# Values estimated by a neural network for possibly hypothetical materials (not first-principles results)

We ran ML-r2SCAN+U on Ca2CoSbO6 (space group P2_1/c) and found that its optical dielectric constant is 5.10.

We ran ML-DFT (r2SCAN) on a V(Cu)× center in Cu3SSe4 (space group Pmn2_1) (copper-rich environment) and found that its defect formation energy is 0.93 eV.

We ran ML-DFT (r2SCAN) on RbGaB7P2 (space group P2_1/c) and found that its isotope-pure κ_ph at T = 300 K, averaged over directions (BTE, r2SCAN) is 9.6 W/m-K.

When Hf3ZnC2 (space group P6_3/mmc) is calculated with ML-DFT (r2SCAN), the B_0 is 154 GPa.

When glassy As-Ta-S-Ge (25 at.% Ta, 20 at.% S and 19 at.% Ge, balance As) is calculated with ML-r2SCAN+D3 (remark: a learned potential made the glass), the predicted gap without tail states is 1.89 eV.

When glassy (Ti0.66Si0.34)O2 is calculated with ML-r2SCAN+rVV10 (remark: a learned potential made the glass), the formation energy per atom (E_form) is -3.16 eV atom⁻¹.

When a (001)-oriented surface of CdFeSbAs (space group Pca2_1) is calculated with ML-DFT (r2SCAN), the surface energy is 0.51 J m⁻².

We ran ML-RPBE on the (10-10) surface of Pr3Co11B4 (space group P6/mmm) and found that its RPBE-calculated adsorption energy E_ads for CO is -2.15 eV.

We ran ML-DFT (r2SCAN) on a (10-2)-oriented surface of Mg5Si2O8H2 (space group P2_1/c) and found that its surface energy is 1.03 J m⁻².

When BaBi2AlGa (space group I4mm) is calculated with ML-DFT (r2SCAN), the rigidity modulus is 18.1 GPa.

We ran ML-r2SCAN+rVV10 on glassy tellurium yttrium oxide (Te0.69Y0.31O1.845) (remark: a learned potential made the glass) and found that its formation energy per atom (E_form) is -1.89 eV atom⁻¹.

When a film of Pm-3m YMg (110) on P2_1/m V2O5 (001) is calculated with ML-r2SCAN+rVV10 with HSE06 band edges (remark: this method failed a lab check), the Schottky barrier Φ_n is 0.23 eV.